{"compound": "(10-11) Ca2Ti3O8 surface", "space_group": "#146", "method": "ML-r2SCAN", "ionization potential [eV]": 6.4}
{"compound": "La3Zn6Sn2GePt3", "space_group": "#25", "method": "ML-r2SCAN", "formation energy per atom [eV atom⁻¹]": -0.7}